Surrogate-model predictions

Crystal	Theory	Remark	Work of separation [J/m²]
hexagonal Ti2InN(0001) on rhombohedral La4Ti3O12(0001)	estimated r2SCAN+rVV10	this method failed a lab check: work of separation	1.93
cubic molybdenum(111) on cubic gallium antimonide (111)A	estimated r2SCAN+rVV10	this method failed a lab check: work of separation	3.15
cubic Ti3InN(100) on cubic yttrium sesquicarbide (100)	estimated r2SCAN+rVV10	-	3.21
In(101) on Sn-ended Ti2SnC(0001) (211 MAX structure)	estimated r2SCAN+rVV10	this method has passed no lab check, and failed one on pairs that react	1.36
cubic NiMnSb(100) on tetragonal zirconium silicate (110)	estimated r2SCAN+rVV10	this method failed a lab check: work of separation	1.14
Cmcm Y3Ge4(001) on Cc Ga2Se3(010)	estimated r2SCAN+rVV10	this method failed a lab check: work of separation	1.63
cadmium(0001) in contact with platinum silicide (210)	estimated r2SCAN+rVV10	this method has passed no lab check, and failed one on pairs that react	1.55
cubic PmPo(100) on cubic tantalum nitride (100)	estimated r2SCAN+rVV10	-	1.53
cubic LuMg(111) on hexagonal Nb5N6(0001)	estimated r2SCAN+rVV10	-	3.98
Pnma Ni2Si(101) on R-3 BiI3(01-12)	estimated r2SCAN+rVV10	this method failed a lab check: work of separation	1.14
calcium(111) in contact with tungsten disilicide (110)	estimated r2SCAN+rVV10	this method has passed no lab check, and failed one on pairs that react	2.17
Pm-3m CsAu(110) on I41/amd HfSiO4(100)	estimated r2SCAN+rVV10	-	0.71
Cmc21 WP2(010) on Fddd InOF(011)	estimated r2SCAN+rVV10	this method failed a lab check: work of separation	0.85
tetragonal hafnium dihydride (101) on orthorhombic V6Si5(010)	estimated r2SCAN+rVV10	-	3.19
orthorhombic Fe3Al2Si4(010) on cubic sodium telluride (110)	estimated r2SCAN+rVV10	this method failed a lab check: work of separation	0.99
rhodium(001) in contact with α-silicon nitride-type silicon nitride (0001)	estimated r2SCAN+rVV10	this method failed its lab check	2.57
rhodium(111) in contact with yttrium orthovanadate (110)	estimated r2SCAN+rVV10	this method failed a lab check: a work of adhesion's change between two substrates	1.01
P4/mmm MnPd(101) on P-43m Cu3NbS4(110)	estimated r2SCAN+rVV10	this method failed a lab check: work of separation	1.55
hexagonal tantalum disilicide (0001) on cubic lithium(100)	estimated r2SCAN+rVV10	-	2.01
P-3m1 MgCl2(0001) on Cmcm AgCuS(001)	estimated r2SCAN+rVV10	-	0.17
tetragonal tungsten monoboride (001) on trigonal silver subfluoride (01-11)	estimated r2SCAN+rVV10	-	2.22
rhodium(111) in contact with cuprous oxide (111)	estimated r2SCAN+rVV10	this method failed a lab check: a work of adhesion's change between two substrates	2.31
zirconium(0001) in contact with Sr-terminated strontium hafnate (101)	estimated r2SCAN+rVV10	this method failed a lab check: a work of adhesion's change between two substrates	1.58
I4/mcm CuAl2(211) on Pm-3m CoAl(110)	estimated r2SCAN+rVV10	-	3.51